Estimated by a model fitted to DFT

| formula | theory | remark | separation work [J/m2] |
|---|---|---|---|
| interface between Ce (001) and trigonal boria-structured B2O3 (01−11) | ML-r²SCAN+rVV10 | this method failed a lab check: a work of adhesion's change between two substrates | 0.89 |